Rough figures, taken from calculations and perturbed at random

Crystal & Space group & Case & Method & Remark & Result \\
\hline
C & Fd-3m & N on C's site next to Si on C's site & approximate HSE06 & - & binding energy of the complex (neutral defects, energy cost of separating the pair) 0.77 eV \\
monoclinic ZrO2 & P21/c, No. 14 & Ca on the Zr site next to Ca on the Zr site & approximate HSE06 & the host may rearrange around Ca_Zr–Ca_Zr(0); the host may rearrange around Ca_Zr(0) & binding energy of the complex (neutral defects, energy cost of separating the pair) 0.28 eV \\
theta-Al2O3 & C2/m, No. 12 & F on the O site next to F on the O site & approximate HSE06 & - & binding energy of the complex (F_O′ + F_O′ ⇌ (F_O-F_O)′′, energy cost of separating the pair) 0.4 eV \\
o-HfO2 & Pca21, No. 29 & Si on the Hf site next to Ta on the Hf site & approximate HSE06 & some electrons of Si_Hf–Ta_Hf(-7) may be the host's own; Si_Hf–Ta_Hf(-7) may not be converged; some electrons of Ta_Hf(-5) may be the host's own; Ta_Hf(-5) may not be converged & binding energy of the complex (Fermi level at the conduction band minimum, energy cost of separating the pair) -0.64 eV \\
wurtzite AlN & P63mc, No. 186 & Ca on the Al site next to Zn on the Al site & approximate HSE06 & - & binding energy of the complex (Ca_Al^{×} + Zn_Al′ ⇌ (Ca_Al-Zn_Al)′, energy cost of separating the pair) 0.63 eV \\
InGaZnO4 & P2/m, No. 10 & F on the O site next to F on the O site, ordered alloy & approximate HSE06 & - & binding energy of the complex (Fermi level at the valence band maximum, energy cost of separating the pair) -0.34 eV \\
c-Si & - & C substitutional next to a Ni interstitial defect & approximate HSE06 & - & binding energy of the complex (Fermi level at the conduction band minimum, energy cost of separating the pair) 0.42 eV \\
GaP & F-43m, No. 216 & migration of the Sn_Ga–Vac_Ga pair, zinc-blende, q = -2 & approximate r²SCAN & - & 3D migration energy barrier Em 2.3 eV \\
β-Ga2O3 & C2/m, No. 12 & Sn on the Ga site next to a H interstitial defect & approximate HSE06 & - & binding energy of the complex (Sn_Ga^{•} + H_i^{•} + 2 e⁻ ⇌ (Sn_Ga-H_i)^{×}, energy cost of separating the pair) 0.21 eV \\
cuprite (Cu2O) & - & Mg on the Cu site next to a H interstitial defect & approximate HSE06 & the host may rearrange around Mg_Cu–H_i(+1) & binding energy of the complex (Mg_Cu^{•} + H_i^{×} ⇌ (Mg_Cu-H_i)^{•}, energy cost of separating the pair) 0.59 eV \\
ZnTe & F-43m & Se migration by the vacancy mechanism, zinc-blende, on Te's site, paired with a vacancy of Te, charge 0 & approximate r²SCAN & - & 3D migration energy barrier Em 2.33 eV \\
beta-Si3N4 & - & Al on the Si site next to O on the N site & approximate HSE06 & the host may rearrange around Al_Si–O_N(-2) & (0/-2) defect level below the bottom of the conduction band 0.97 eV \\
molybdenite (MoS2) & P63/mmc, No. 194 & Ta on the Mo site next to a S vacancy defect & approximate HSE06 & - & binding energy of the complex (Ta_Mo′ + Vac_S^{×} ⇌ (Ta_Mo-Vac_S)′, energy cost of separating the pair) -0.09 eV \\
BeO & P63mc & Ar migration by the interstitial mechanism, wurtzite, charge 0 & approximate r²SCAN & - & 3D migration energy barrier Em 0.98 eV \\
low quartz (SiO2) & - & F on the O site next to Sn on the Si site & approximate HSE06 & the host may rearrange around F_O(0) & binding energy of the complex (F_O^{×} + Sn_Si^{×} ⇌ (F_O-Sn_Si)^{×}, energy cost of separating the pair) 2.14 eV \\
2H-WS2 & P63/mmc, No. 194 & N on the S site next to a H interstitial defect & approximate HSE06 & - & binding energy of the complex (neutral defects, energy cost of separating the pair) 3.68 eV \\
B4 ZnO & - & Ag on the Zn site next to Mg on the Zn site & approximate HSE06 & - & binding energy of the complex (Ag_Zn^{×} + Mg_Zn^{×} ⇌ (Ag_Zn-Mg_Zn)^{×}, energy cost of separating the pair) -0.16 eV \\
bixbyite Sc2O3 & - & F on the O site next to F on the O site & approximate HSE06 & - & binding energy of the complex (F_O′ + F_O^{×} ⇌ (F_O-F_O)′, energy cost of separating the pair) -0.08 eV \\
GaAs & F-43m, No. 216 & migration of the Ti_Ga–Vac_Ga pair, zinc-blende, q = -2 & approximate r²SCAN & - & 3D migration energy barrier Em 1.77 eV \\
WSe2 & P63/mmc & S migration by the vacancy mechanism, bulk 2H, on Se's site, paired with a vacancy of Se, charge 0 & approximate r²SCAN & - & migration energy in the (0 0 1) plane 3.11 eV \\
wurtzite GaN & P63mc, No. 186 & Al on the Ga site next to C on the Ga site & approximate HSE06 & - & (+2/+1) defect level below the bottom of the conduction band 3.21 eV \\
α-SnO & P4/nmm, No. 129 & Na on the Sn site next to Y on the Sn site & approximate HSE06 & - & binding energy of the complex (Fermi level at the conduction band minimum, energy cost of separating the pair) 0.06 eV \\
SnO2 & P42/mnm, No. 136 & Ga interstitial migration, rutile, q = +3 & approximate r²SCAN & - & E_mig along [0 0 1] 0.84 eV \\
HfZrO4 & Pc & C on O's site next to Si on Hf's site, an ordered alloy & approximate HSE06 & the host may rearrange around C_O–Si_Hf(+6); C_O–Si_Hf(+6) may not be converged; the host may rearrange around C_O(+6); C_O(+6) may not be converged & binding energy of the complex (C_O^{••••••} + Si_Hf^{×} ⇌ (C_O-Si_Hf)^{••••••}, energy cost of separating the pair) 2.72 eV \\
TiO2 & I41/amd, No. 141 & Mo interstitial migration, anatase, q = +6 & approximate r²SCAN & - & 3D migration energy barrier Em 2.41 eV \\
sphalerite (ZnS) & - & zinc divacancy & approximate HSE06 & v_Zn–v_Zn(0) can rearrange into a lower defect; v_Zn–v_Zn can rearrange into a lower defect & binding energy of the complex (Vac_Zn^{×} + Vac_Zn^{×} ⇌ (Vac_Zn-Vac_Zn)^{×}, energy cost of separating the pair) 0.68 eV \\
CdTe & F-43m, No. 216 & F interstitial migration, zinc-blende, q = -1 & approximate r²SCAN & - & 3D migration energy barrier Em 1.15 eV \\
ZrSiO4 & I41/amd, No. 141 & migration of the S_O–Vac_O pair, zircon-type, q = 0 & approximate HSE06 & At the highest saddle the closed shell isn't the lowest electronic state & 3D migration energy barrier Em 4.17 eV \\
CoSi2 & Fm-3m & Mn migration by the vacancy mechanism, fluorite-type, on Co's site, paired with a vacancy of Co & approximate r²SCAN & The search reached its limit of time before it had tried every likely hop, so a lower path is likelier than usual & migration energy along at least the [0 1 1] direction 2.54 eV \\
tetragonal GeO2 & - & Ge vacancy defect & approximate HSE06 & v_Ge(0) can rearrange into a lower defect; the host may rearrange around v_Ge(0); the host may rearrange around v_Ge(-1); v_Ge can rearrange into a lower defect & (0/-1) defect level above the top of the valence band 1.14 eV \\
YF3 & Pnma, No. 62 & Cu interstitial migration, orthorhombic, q = +2, unpaired electrons: 1 & approximate HSE06 & - & E_mig along [0 1 0] 1.62 eV \\
diamond-cubic Ge & - & N substitutional next to a H interstitial defect & approximate HSE06 & - & binding energy of the complex (Fermi level in the middle of the gap, energy cost of separating the pair) 2.45 eV \\